Q: What does ML-r2SCAN with HSE06 band edges give for a film of BaGe on In<sub>2</sub>AsP(110) (remark: this method failed a lab check)?
A: The electron barrier is -0.2 eV.

Task: estimate the ML-r2SCAN with HSE06 band edges result for a film of VPt<sub>3</sub> on Ga<sub>2</sub>AsP(001) (remark: this method failed a lab check).
Answer: electron barrier 1.1 eV

Task: estimate the ML-r2SCAN with HSE06 band edges result for a film of ZrZn on c-BN(110) (remark: this method failed a lab check).
Answer: electron barrier 3.1 eV

Q: What does ML-r2SCAN with HSE06 band edges give for NbB2 on 6H-SiC(000-1) (remark: this method failed a lab check)?
A: The electron barrier is 0.3 eV.

Q: What does ML-r2SCAN with HSE06 band edges give for a film of PtBi<sub>2</sub> on GaN(0001) (remark: this method failed a lab check)?
A: The electron barrier is 0.8 eV.

Task: estimate the ML-r2SCAN with HSE06 band edges result for a film of PdPb<sub>2</sub> on AlN(10-10) (remark: this method failed a lab check).
Answer: electron barrier 3.0 eV

Q: What does ML-r2SCAN with HSE06 band edges give for a film of La<sub>3</sub>In on diamond(100) (remark: this method failed a lab check)?
A: The electron barrier is 4.3 eV.

Q: What does ML-r2SCAN with HSE06 band edges give for a film of Hf<sub>2</sub>Si on β-Ga<sub>2</sub>O<sub>3</sub>(-201) (remark: this method failed a lab check)?
A: The electron barrier is -0.3 eV.

Q: What does ML-r2SCAN with HSE06 band edges give for Nb3In on GaN(10-10) (remark: this method failed a lab check)?
A: The electron barrier is 0.9 eV.

Q: What does ML-r2SCAN with HSE06 band edges give for a film of BaGe on AlN(000-1) (remark: this method failed a lab check)?
A: The electron barrier is 3.3 eV.

Q: What does ML-r2SCAN with HSE06 band edges give for a film of Hf<sub>2</sub>Ni on BAs(001) (remark: this method failed a lab check)?
A: The electron barrier is 1.0 eV.

Task: estimate the ML-r2SCAN with HSE06 band edges result for La3Sn7 on Ge(111) (remark: this method failed a lab check).
Answer: electron barrier 0.5 eV

Q: What does ML-r2SCAN with HSE06 band edges give for a film of TaS<sub>2</sub> on diamond(110) (remark: this method failed a lab check)?
A: The electron barrier is 3.6 eV.

Q: What does ML-r2SCAN with HSE06 band edges give for a film of Hf<sub>2</sub>Ga<sub>3</sub> on Si(111) (remark: this method failed a lab check)?
A: The electron barrier is 0.4 eV.

Q: What does ML-r2SCAN with HSE06 band edges give for Nb2AlC on AlN(000-1) (remark: this method failed a lab check)?
A: The electron barrier is 2.7 eV.

Task: estimate the ML-r2SCAN with HSE06 band edges result for a film of Cu<sub>3</sub>Se<sub>2</sub> on AlP(110) (remark: this method failed a lab check).
Answer: electron barrier 1.0 eV

Task: estimate the ML-r2SCAN with HSE06 band edges result for ScRh3 on AlGaN2(0001) (remark: this method failed a lab check).
Answer: electron barrier 2.2 eV

Q: What does ML-r2SCAN with HSE06 band edges give for a film of Ca<sub>2</sub>N on 4H-SiC(0001) (remark: this method failed a lab check)?
A: The electron barrier is 1.4 eV.

Q: What does ML-r2SCAN with HSE06 band edges give for a film of Rh<sub>2</sub>P on GaN(10-10) (remark: this method failed a lab check)?
A: The electron barrier is 1.1 eV.

Task: estimate the ML-r2SCAN with HSE06 band edges result for Ti5Sn3 on Si(001) (remark: this method failed a lab check).
Answer: electron barrier 0.3 eV

Task: estimate the ML-r2SCAN with HSE06 band edges result for a film of ScGa<sub>2</sub> on Ga<sub>2</sub>AsSb(001) (remark: this method failed a lab check).
Answer: electron barrier 0.0 eV

Task: estimate the ML-r2SCAN with HSE06 band edges result for ErH2 on Si(111), with segregated Zr (remark: this method failed a lab check; 4f levels left out).
Answer: electron barrier 0.2 eV

Task: estimate the ML-r2SCAN with HSE06 band edges result for a film of Ta<sub>5</sub>B<sub>6</sub> on InP(100) (remark: this method failed a lab check).
Answer: electron barrier 0.4 eV

Task: estimate the ML-r2SCAN with HSE06 band edges result for a film of MoP on AlGaN<sub>2</sub>(0001) (remark: this method failed a lab check).
Answer: electron barrier 1.8 eV

Q: What does ML-r2SCAN with HSE06 band edges give for a film of AuCu<sub>3</sub> on AlGaSb<sub>2</sub>(001) (remark: this method failed a lab check)?
A: The electron barrier is 0.5 eV.

Q: What does ML-r2SCAN with HSE06 band edges give for Pt7Cu on AlN(10-10) (remark: this method failed a lab check)?
A: The electron barrier is 3.4 eV.

Task: estimate the ML-r2SCAN with HSE06 band edges result for a film of ZrNi<sub>2</sub>Si<sub>2</sub> on ZnO(0001) (remark: this method failed a lab check).
Answer: electron barrier -1.0 eV

Q: What does ML-r2SCAN with HSE06 band edges give for a film of YCu<sub>2</sub> on ZnSe(001) (remark: this method failed a lab check)?
A: The electron barrier is 0.6 eV.

Q: What does ML-r2SCAN with HSE06 band edges give for V3Pt on BeTe(001) (remark: this method failed a lab check)?
A: The electron barrier is 2.2 eV.

Q: What does ML-r2SCAN with HSE06 band edges give for Ti2In5 on Si(001), with segregated S (remark: this method failed a lab check)?
A: The electron barrier is 0.4 eV.

Q: What does ML-r2SCAN with HSE06 band edges give for a film of InBi on O-terminated diamond(100) (remark: this method failed a lab check)?
A: The electron barrier is 3.4 eV.

Task: estimate the ML-r2SCAN with HSE06 band edges result for a film of Y<sub>5</sub>Sn<sub>3</sub> on 4H-SiC(000-1) (remark: this method failed a lab check).
Answer: electron barrier 1.7 eV